Surrogate-model predictions

When the AlInP<sub>2</sub>(001) [zincblende (100)]/Ca<sub>3</sub>WO<sub>6</sub>(001) interface is calculated with surrogate r²SCAN+rVV10, the work of separation W<sub>sep</sub> is 1.4 J/m^2.

When the NbB(001)/WC(10-11) interface is calculated with surrogate r²SCAN+rVV10, the work of separation W<sub>sep</sub> is 4.4 J/m^2.

We ran surrogate r²SCAN+rVV10 on the AlB2-type YSi<sub>2</sub>(11-20)/Ru<sub>2</sub>Si(001) interface and found that its work of separation W<sub>sep</sub> is 3.4 J/m^2.

When C2/m TaTe2(20-1) on Pnma Ni2Ge(100) is calculated with surrogate r²SCAN+rVV10, the work of separation W<sub>sep</sub> is 1.1 J/m^2.

We ran surrogate r²SCAN+rVV10 on Fm-3m Ca(100) on P-3m1 Ba3MgNb2O9(01-11) (remark: this method failed a lab check: work of separation) and found that its work of separation W<sub>sep</sub> is 2.4 J/m^2.

When the tetragonal MoO<sub>2</sub>(001)/ZrC(100) interface is calculated with surrogate r²SCAN+rVV10, the work of separation W<sub>sep</sub> is 2.4 J/m^2.

We ran surrogate r²SCAN+rVV10 on the FeSi(100)/RbBr(100) interface and found that its work of separation W<sub>sep</sub> is 0.4 J/m^2.

We ran surrogate r²SCAN+rVV10 on the ZrGe<sub>2</sub>(001)/Sc<sub>5</sub>Ge<sub>3</sub>(10-10) interface and found that its work of separation W<sub>sep</sub> is 2.6 J/m^2.

When the YPo(100)/Fe<sub>2</sub>B(001) interface is calculated with surrogate r²SCAN+rVV10, the work of separation W<sub>sep</sub> is 2.2 J/m^2.

When the hexagonal GaN(10-10)/Rb<sub>2</sub>PtS<sub>2</sub>(011) interface is calculated with surrogate r²SCAN+rVV10, the work of separation W<sub>sep</sub> is 0.5 J/m^2.

When Pnnm CuSe2(010) on Pm-3n V3Sb(100) is calculated with surrogate r²SCAN+rVV10, the work of separation W<sub>sep</sub> is 2.8 J/m^2.

We ran surrogate r²SCAN+rVV10 on the Pt<sub>3</sub>Ge(112)/CaSc<sub>2</sub>O<sub>4</sub>(001) interface (remark: this method failed a lab check: work of separation) and found that its work of separation W<sub>sep</sub> is 1.5 J/m^2.

When the K(110)/tetragonal HfO<sub>2</sub>(001) interface is calculated with surrogate r²SCAN+rVV10 (remark: this method failed a lab check: work of separation), the work of separation W<sub>sep</sub> is 0.7 J/m^2.

When Cmcm YSi(001) on P63/mmc PtSb(10-10) is calculated with surrogate r²SCAN+rVV10, the work of separation W<sub>sep</sub> is 2 J/m^2.

When the IrSi(010)/SrP(10-10) interface is calculated with surrogate r²SCAN+rVV10 (remark: this method failed a lab check: work of separation), the work of separation W<sub>sep</sub> is 2.1 J/m^2.

When the fcc Co(100)/SrTiO<sub>3</sub>(110) interface is calculated with surrogate r²SCAN+rVV10 (remark: this method failed a lab check: work of separation), the work of separation W<sub>sep</sub> is 1.3 J/m^2.

We ran surrogate r²SCAN+rVV10 on the V<sub>3</sub>Sb(110)/Co<sub>2</sub>MnSn(110) interface and found that its work of separation W<sub>sep</sub> is 4.6 J/m^2.

When the PtSe<sub>2</sub>(0001)/SrTl(111) interface is calculated with surrogate r²SCAN+rVV10, the work of separation W<sub>sep</sub> is 1.1 J/m^2.

We ran surrogate r²SCAN+rVV10 on the TaN(10-10) (P-62m)/ferroelectric orthorhombic ZrO<sub>2</sub>(210) interface (remark: this method failed a lab check: work of separation) and found that its work of separation W<sub>sep</sub> is 3.2 J/m^2.

We ran surrogate r²SCAN+rVV10 on Fm-3m CoSi2(111) on Pm-3m PrB6(111) and found that its work of separation W<sub>sep</sub> is 2 J/m^2.

We ran surrogate r²SCAN+rVV10 on Fm-3m Pt(100) on I41md NbAs(001) and found that its work of separation W<sub>sep</sub> is 5.6 J/m^2.

We ran surrogate r²SCAN+rVV10 on the Ti<sub>3</sub>AlN(100)/AlTi<sub>4</sub>N<sub>3</sub>(0001) interface and found that its work of separation W<sub>sep</sub> is 3.8 J/m^2.

We ran surrogate r²SCAN+rVV10 on P63/mmc Ru(10-11) on Pm-3m Ca3SnO(110) (remark: this method failed a lab check: work of separation) and found that its work of separation W<sub>sep</sub> is 2 J/m^2.

We ran surrogate r²SCAN+rVV10 on P-421c Pd4S(100) on P-6m2 MoC(11-20) and found that its work of separation W<sub>sep</sub> is 4.4 J/m^2.